These calculated values have been blurred a little, so none is exact

formula  space group  case  theory  result
bixbyite Y2O3  -  O atom at an interstitial site beside Si substituting for Y  approximate HSE06  E_C − ε(-1/-3) -0.18 eV
wurtzite ZnO  P63mc  single Al atom replacing Zn and the V_Zn defect on neighbouring sites  approximate HSE06  transition level below conduction band (0/-1) 2.24 eV